Calculated results with some random noise added

corundum (Al2O3), complex of substitutional fluorine on the oxygen sublattice and nitrogen in place of one oxygen atom / approximate HSE06 / pair binding energy at total charge +2 -0.29 eV
polar orthorhombic HfO2, complex of the V_Hf defect and one Ti atom in place of a host Hf atom at nearest-neighbour separation / approximate HSE06 (remark: the host may rearrange around Ti_Hf–v_Hf(0); the host may rearrange around Ti_Hf–v_Hf(-1); Ti_Hf–v_Hf can rearrange into a lower defect) / position of the 0/-1 level above the VBM 1.28 eV